Estimated by a model fitted to DFT

Crystal  Theory  Work of separation [J m⁻²]
Nb₃Au(111) (Pm3̄n)/nickel monoaluminide (111) (Pm3̄m)  ML-predicted r2SCAN+rVV10  4.84
LaZn(110) (Pm3̄m)/AuSn(0001) (P6₃/mmc)  ML-predicted r2SCAN+rVV10  2.53
cadmium(101̄1) (P6₃/mmc)/lanthanum(0001) (P6₃/mmc)  ML-predicted r2SCAN+rVV10  2.02
niobium(111) (Im3̄m)/ditantalum nitride (0001) (P3̄1m)  ML-predicted r2SCAN+rVV10  4.51